Rough figures, taken from calculations and perturbed at random

α-quartz SiO2, S at an O site next to a vacant Si site by approximate HSE06 (remark: S_O(+2) may not be converged; the host may rearrange around S_O(+2)) -> binding energy (positive if they attract) (S_O(+2) + v_Si(0) → S_O–v_Si(+2)) 12.59 eV
zinc-blende AlAs, Te_As-V_As complex by approximate HSE06 (remark: Te_As–v_As can rearrange into a lower defect) -> binding energy of the pair in charge state +2 -0.62 eV
β-Ga2O3, N occupying one O site adjacent to Zn substituting for Ga by approximate HSE06 (remark: N_O–Zn_Ga(+6) is lower with its parts further apart; N_O–Zn_Ga(+6) may not be converged) -> complex binding energy with E_F at the host's own trapped hole's level 0.74 eV
monoclinic ZrO2, Al on Zr's site next to Al on Zr's site by approximate HSE06 -> energy lowering upon pairing, Al_Zr(0) + Al_Zr(0) → Al_Zr–Al_Zr(0) 2 eV